README: all listed values are machine-learned estimates of what the stated method would give and should not be cited as calculations or measurements. Some random noise has been added.

For Ce(111) in contact with TiSi₂(111) (C54 type) across an interface containing Mg at a dose of 3.7e14 cm^-2 (remark: this method has passed no lab check, and failed one on pairs that react), ML-predicted r2SCAN+rVV10 gives the relaxed adhesion energy (work per area to split the interface, minimized over which surface keeps the impurity) as 2.5 J m-2.
For Cu(111) on rhombohedral MoB2-structured MoB₂(101̄4) with 1.1e15 S atoms per square centimetre where the two meet (remark: not checked against measurements), we find the ML-predicted DFT (r2SCAN) separation energy per unit area (after relaxation, impurity kept on the side that minimizes the energy) to be 0.45 J m-2.
In this work, the separation energy per unit area (after relaxation, impurity kept on the side that minimizes the energy) for the Rh(111)/Ti-terminated 312 MAX-structured Ti₃SiC₂(0001) stack with 14.1 atoms/nm² of Cl between the layers (remark: this method has passed no lab check, and failed one on pairs that react) at the ML-predicted r2SCAN+rVV10 level is 0.85 J m-2.
Modelling Cu(111) deposited over B impurities at 2.7e14 cm⁻² on Nb-terminated aluminium diboride-structured NbB₂(0001) (remark: this method has passed no lab check, and failed one on pairs that react) with ML-predicted r2SCAN+rVV10, one finds that the work of separation (relaxed separated slabs minus the joined interface, per unit area, with the impurity on its preferred side) is about 4.2 J m-2.
Question: For In(101) on TaN-terminated ε-Fe2N-structured Ta₂N(112̄1) with C at a dose of 8.8e14 cm^-2 between them (remark: not checked against measurements), what is the relaxed work of separation (impurity left on the energetically preferred surface) in ML-predicted DFT (r2SCAN)? Answer: 0.7 J m-2.
According to ML-predicted DFT (r2SCAN), the separation energy per unit area (after relaxation, impurity kept on the side that minimizes the energy) for the Cu(111)/fluorite-structured SrF₂(110) boundary decorated with H at 5.3 atoms per nm² (remark: not checked against measurements) equals about 0.4 J m-2.
Density functional theory with ML-predicted r2SCAN+rVV10 puts the relaxed adhesion energy (work per area to split the interface, minimized over which surface keeps the impurity) for V-terminated 211 MAX-structured V₂AlC(0001) coated with Pb(111), with S at an areal density of 3.2 nm^-2 at the boundary (remark: this method has passed no lab check, and failed one on pairs that react) at about 1.2 J m-2.
ML-predicted DFT (r2SCAN) puts the film-substrate work of separation (including relaxation, with the impurity remaining on the surface where it is more stable) for the Nb(110)-on-rutile-structured MgF₂(101) interface carrying Si at a dose of 1.0e15 cm^-2 (remark: not checked against measurements) at 0.1 J m-2.
Note on the Pd(001)/HfO₂(111) (baddeleyite type) junction incorporating a sheet density of 5.1e14 Cl atoms per cm² (remark: not checked against measurements): relaxed work of separation (impurity left on the energetically preferred surface) with ML-predicted DFT (r2SCAN) is about 0.2 J m-2.
We consider an overlayer of V(110) on V-terminated 211 MAX-structured V₂AlC(0001) with 6.1 B atoms per square nanometre at the buried interface (remark: this method has passed no lab check, and failed one on pairs that react), for which the ML-predicted r2SCAN+rVV10 film-substrate work of separation (including relaxation, with the impurity remaining on the surface where it is more stable) is about 5.8 J m-2.
The separation energy per unit area (after relaxation, impurity kept on the side that minimizes the energy) that ML-predicted r2SCAN+rVV10 assigns to Pt(111) deposited over O at a coverage of 0.83 ML on ZrO₂(001) (tetragonal zirconia type) (remark: this method failed a lab check: a work of adhesion's change between two substrates) is 0.40 J m-2.
With ML-predicted DFT (r2SCAN), the relaxed work of separation (cost per unit area of detaching the film, with the impurity on the more favourable face) for the Sn(100)/rock salt-structured HfC(001) interface with Zr at 0.17 monolayer coverage (remark: not checked against measurements) is about 1.7 J m-2.
In the ML-predicted DFT (r2SCAN) description of Al(001) on aluminium diboride-structured MgB₂(101̄1) with 13.3 atoms of Cl per square nanometre trapped beneath the film (remark: not checked against measurements), the relaxed separation work is about 2.0 J m-2.
